# Surrogate-model predictions for possibly hypothetical materials (not simulated directly)

| Compound | Symmetry | Method | Young's modulus [GPa] |
|---|---|---|---|
| RaCr2Fe2WO12 | P42/mnm | ML-r²SCAN+U | 189 |
| Li2YAlS4 | I-42m | ML-DFT (r2SCAN) | 77 |